Surrogate-model predictions

Task: estimate the ML-r2SCAN+rVV10 result for AgAlTe$_{2}$(110) grown on ScNiSb(110).
Answer: work of separation 1.6 J/m²

Task: estimate the ML-r2SCAN+rVV10 result for PdTe(10$\bar{1}$0) grown on NaCl(100) (remark: this method failed a lab check: work of separation).
Answer: work of separation 0.2 J/m²

Task: estimate the ML-r2SCAN+rVV10 result for Nb$_{3}$Sn(110) grown on NdRhO$_{3}$(100) (remark: this method failed a lab check: work of separation).
Answer: work of separation 5 J/m²

Q: What does ML-r2SCAN+rVV10 give for Y(0001) on CaZrO3(001) (orthorhombic perovskite structure) (remark: this method failed a lab check: a work of adhesion's change between two substrates)?
A: The work of separation is 1.8 J/m².

Task: estimate the ML-r2SCAN+rVV10 result for Sn(101) grown on TbHg(110).
Answer: work of separation 1.7 J/m²

Task: estimate the ML-r2SCAN+rVV10 result for KAuO$_{2}$(011) grown on V$_{2}$MoO$_{8}$(010).
Answer: work of separation 1 J/m²

Task: estimate the ML-r2SCAN+rVV10 result for Fm-3m Th(110) on Imma BaAg2(011).
Answer: work of separation 1.3 J/m²

Q: What does ML-r2SCAN+rVV10 give for Fd-3m ZrMo2(110) on Fm-3m YH2(110)?
A: The work of separation is 2.7 J/m².

Task: estimate the ML-r2SCAN+rVV10 result for AuZn(100) grown on Ti$_{2}$AlC(0001).
Answer: work of separation 3.8 J/m²

Q: What does ML-r2SCAN+rVV10 give for V(111) grown on TaSi$_{2}$(0001)?
A: The work of separation is 4.8 J/m².

Task: estimate the ML-r2SCAN+rVV10 result for body-centered cubic W(111) grown on Zr$_{5}$Te$_{4}$(100).
Answer: work of separation 2.6 J/m²

Task: estimate the ML-r2SCAN+rVV10 result for Pm-3m HoTl(110) on P6322 Ni3N(10-11).
Answer: work of separation 3.6 J/m²

Q: What does ML-r2SCAN+rVV10 give for LaH$_{2}$(111) grown on BaI$_{2}$(001) (remark: this method failed a lab check: work of separation)?
A: The work of separation is 0.5 J/m².

Task: estimate the ML-r2SCAN+rVV10 result for Ag$_{2}$O(110) grown on YPtSb(110).
Answer: work of separation 2.5 J/m²

Task: estimate the ML-r2SCAN+rVV10 result for LuS(100) grown on YSi(001).
Answer: work of separation 1.1 J/m²

Q: What does ML-r2SCAN+rVV10 give for I4/mcm CoSn2(101) on P4/mbm V3B2(110)?
A: The work of separation is 3.7 J/m².

Task: estimate the ML-r2SCAN+rVV10 result for cubic TaN(100) grown on ThSe(100).
Answer: work of separation 1.3 J/m²

Q: What does ML-r2SCAN+rVV10 give for HfH$_{2}$(101) grown on SrMoO$_{4}$(112) (remark: this method failed a lab check: work of separation)?
A: The work of separation is 1.1 J/m².

Q: What does ML-r2SCAN+rVV10 give for YGe$_{3}$(010) grown on K$_{2}$SnCl$_{6}$(110) (remark: this method failed a lab check: work of separation)?
A: The work of separation is 1.8 J/m².

Task: estimate the ML-r2SCAN+rVV10 result for Cmcm CaAg(111) on Pnma Sr2Ge(100) (remark: this method failed a lab check: work of separation).
Answer: work of separation 0.9 J/m²

Task: estimate the ML-r2SCAN+rVV10 result for PaAs$_{2}$(001) grown on WC(10$\bar{1}$0).
Answer: work of separation 2.6 J/m²

Q: What does ML-r2SCAN+rVV10 give for I4/m Hf5Te4(110) on Fm-3m LaS(100)?
A: The work of separation is 0.9 J/m².

Task: estimate the ML-r2SCAN+rVV10 result for Pnma PtGe(001) on P4/mbm V3B2(100).
Answer: work of separation 4 J/m²

Q: What does ML-r2SCAN+rVV10 give for RuAl$_{2}$(001) grown on SrF$_{2}$(110)?
A: The work of separation is 0.6 J/m².